Estimates from a network trained on simulations for materials that may not exist:

[ML-r2SCAN meta-GGA] NbRh/BP (001) interface: interfacial energy = 0.98 J m-2
[ML-r2SCAN meta-GGA] Pd₂Ge/ZnS (110) interface: interfacial energy = 1.34 J m-2
[ML-r2SCAN meta-GGA] PdCu3 on AlN(000-1): interfacial energy = 2.02 J m-2
[ML-r2SCAN meta-GGA] Ni₂In/ZnTe (110) interface: interfacial energy = 0.49 J m-2